Surrogate-model predictions

Pm-3m TmAu(100) on I41/amd TiO2(101) by ML-r²SCAN+rVV10 (remark: this method failed a lab check: work of separation) -> ideal work of separation 2.54 J/m²
I41/amd Sn(100) on P-4m2 CdZnTe2(112) [zincblende (110)] by ML-r²SCAN+rVV10 (remark: this method failed a lab check: work of separation) -> ideal work of separation 0.48 J/m²
hexagonal LaCu<sub>2</sub>(10-11)/orthorhombic SrRuO<sub>3</sub>(100) stack by ML-r²SCAN+rVV10 -> ideal work of separation 3.19 J/m²
bcc Cs(110)/rhombohedral Sr<sub>2</sub>NI(10-14) stack by ML-r²SCAN+rVV10 (remark: this method failed a lab check: work of separation) -> ideal work of separation 0.23 J/m²
Fm-3m ThN(100) on P-3m1 HfTe2(0001) by ML-r²SCAN+rVV10 -> ideal work of separation 1.27 J/m²
Pnma Nb2C(100) on Fd-3m YNi2(100) by ML-r²SCAN+rVV10 -> ideal work of separation 3.85 J/m²
hexagonal Co(10-10)/hexagonal InN(0001)B stack by ML-r²SCAN+rVV10 (remark: this method failed a lab check: work of separation) -> ideal work of separation 3.16 J/m²
Pm-3m HfRu(111) on Cmcm Pd3Te2(021) by ML-r²SCAN+rVV10 -> ideal work of separation 3.6 J/m²
1T-PdTe<sub>2</sub>(0001)/cubic CdS(111)A stack by ML-r²SCAN+rVV10 (remark: this method failed a lab check: work of separation) -> ideal work of separation 0.43 J/m²
Pnma GdScO3(001) on P63/m Si3N4(10-10) by ML-r²SCAN+rVV10 -> ideal work of separation 2.84 J/m²
α-Ti<sub>3</sub>AlC<sub>2</sub>(0001)/orthorhombic CaSO<sub>4</sub>(001) stack by ML-r²SCAN+rVV10 (remark: this method failed a lab check: work of separation) -> ideal work of separation 0.92 J/m²
Ru(0001)/C-terminated Ti<sub>3</sub>AlC(111) (antiperovskite structure) interface by ML-r²SCAN+rVV10 (remark: this method has passed no lab check, and failed one on pairs that react) -> ideal work of separation 5.25 J/m²
tetragonal TiAl(101)/cubic LaSn<sub>3</sub>(100) stack by ML-r²SCAN+rVV10 -> ideal work of separation 2.3 J/m²
D03 LaMg<sub>3</sub>(100)/TaN(10-10) [P-6m2] stack by ML-r²SCAN+rVV10 -> ideal work of separation 2.26 J/m²
orthorhombic PtGe<sub>2</sub>(010)/tetragonal Zr<sub>3</sub>Te(100) stack by ML-r²SCAN+rVV10 -> ideal work of separation 2.63 J/m²
tetragonal MoO<sub>2</sub>(100)/orthorhombic BaTiO<sub>3</sub>(100) stack by ML-r²SCAN+rVV10 (remark: this method failed a lab check: work of separation) -> ideal work of separation 1.03 J/m²
W(110)/Mo<sub>2</sub>B(101) (CuAl2 structure) interface by ML-r²SCAN+rVV10 (remark: this method has passed no lab check, and failed one on pairs that react) -> ideal work of separation 5.31 J/m²
orthorhombic Ni<sub>3</sub>B(010)/chalcopyrite-type CuPN<sub>2</sub>(100) stack by ML-r²SCAN+rVV10 (remark: this method failed a lab check: work of separation) -> ideal work of separation 3.83 J/m²
cubic Sr<sub>3</sub>SnO(100)/fcc Co(111) stack by ML-r²SCAN+rVV10 -> ideal work of separation 1.98 J/m²
fluorite-type NiSi<sub>2</sub>(110)/C15 HfMo<sub>2</sub>(110) stack by ML-r²SCAN+rVV10 -> ideal work of separation 4.22 J/m²
Pm-3n Nb3Ge(110) on Pm-3m RbCaF3(110) by ML-r²SCAN+rVV10 (remark: this method failed a lab check: work of separation) -> ideal work of separation 0.98 J/m²
R-3m MoB2(01-12) on R-3m Pt2Te3(0001) by ML-r²SCAN+rVV10 -> ideal work of separation 1.45 J/m²
P213 RhSi(110) on I4/mmm NbGa3(001) by ML-r²SCAN+rVV10 -> ideal work of separation 2.86 J/m²
fcc Au(100)/cubic CdS(100) stack by ML-r²SCAN+rVV10 (remark: this method failed a lab check: work of separation) -> ideal work of separation 1.11 J/m²